These calculated values have been blurred a little, so none is exact

When silicon in place of one hafnium atom beside carbon in place of one oxygen atom in HfO2 in Pca21 is calculated with approximate HSE06, the +1/-2 thermodynamic level (from VBM) is 3.28 eV.